Estimates, from a fitted model

Columns: ML-estimated Debye temperature θ_D [K]; ML-estimated heat conductivity [W m⁻¹ K⁻¹]; ML-estimated incompressibility [GPa]; ML-estimated volume per atom [Å³]
YbNiGe3 (I4mm), 279 19.6 92 17.7
lanthanum calcium boride La0.6Ca0.4B6, 860 45.7 175 9.9
potassium lutetium germanide KLuGe (P-62m), 212 1.88 36.1 29
NiMo3, 425 18.7 270 14.4
Ti5Sn2Ga0.05Al0.95, 382 4.39 115 18.0
YbSiAu2, 176 19.7 112 18.6
Er(Nb3Co)4, 321 13.6 180 16.7
YNi4Pd, 376 36.1 152 14.2